Estimated by a model fitted to DFT

We ran estimated r2SCAN+rVV10 on Cd(0001)/B-ended aluminium diboride-type VB2(0001) (remark: this method has passed no lab check, and failed one on pairs that react) and found that its interface separation energy is 1.6 J/m². We ran estimated r2SCAN+rVV10 on the orthorhombic NbB(001)/trigonal Te(10-10) interface (remark: this method failed a lab check: work of separation) and found that its work of separation per unit area is 2.2 J/m².